Estimates, from a fitted model

Each compound, then its ML-estimated electrical resistivity [μΩ cm]
RbNiSb = 64
Mn3ON = 137
Ta0.8Mo0.2 = 21.6
LaIn5O = 31.0
Y3Mg = 90
CaZn = 11.4
Ce3AlBi3Pt3 = 184
Nb3Bi2F6 = 196